These calculated values have been blurred a little, so none is exact.

Note that the approximate PBE0 transition level ε(2+/0) measured from the VBM for the complex formed by Si-site P and Si-site P (PSi–PSi) in beta-Si3N4 is about 3.15 eV.
Going by approximate DFT-r2SCAN, the energy barrier for migration within the (0 0 1) plane for Ge_i diffusion in hexagonal La2O3 (neutral charge state) (remark: The lowest form's or the saddle's largest moves, in the smaller cell and then in HSE06, add up to over 0.8 Å, so HSE06's value is less sure) should be 1.14 eV.
What does approximate DFT-r2SCAN give for the activation barrier for 3D migration (upper bound) of F_i diffusion in θ-Al2O3 (1- charge state)? about 2.06 eV.
For the maximum saddle-point energy of jumps in which the solute moves of O-vacancy-assisted migration of O-site N in monoclinic ZrO2 (1+ charge state), approximate DFT-HSE06 yields 1.8 eV.
Within the approximate r2SCAN (VASP, relaxed) approximation, the energy of segregation from the bulk for P_Si at the a-Ti0.50Si0.50/Si contact (sample 7, plane 2, site 1, neighbours: 1 Ti, 4 Si) takes the value -0.35 eV.
In approximate DFT-HSE06, the maximum saddle-point energy of jumps in which the solute moves associated with Sc-vacancy-assisted migration of Sc-site Zn in bixbyite Sc2O3 (4- charge state) (remark: The guest and the vacancy have formal charges of one sign, so they may repel, and be kept together only by the definition) is about 1.6 eV.
Evaluating the activation energy of diffusion for W-vacancy-assisted migration of W-site Au in W with approximate DFT-r2SCAN gives 5.28 eV.
For the p-type Schottky barrier for HfNi2Si2 on β-Ga2O3(100) (remark: this method failed its lab check), the approximate r2SCAN with HSE06 band edges value is about 3.9 eV.
The approximate DFT-r2SCAN prediction for the activation barrier for 3D migration (upper bound) of In migration by the vacancy mechanism in ZnO (P63mc, wurtzite, on Zn's site, paired with a vacancy of Zn, charge -1) is 1.48 eV.
The approximate DFT-HSE06 number for the binding energy of the complex for neutral pair from neutral constituents (isolated defects minus complex) of the complex formed by Ga-site Be and Ga-site Al (BeGa–AlGa) in GaN is -0.3 eV.
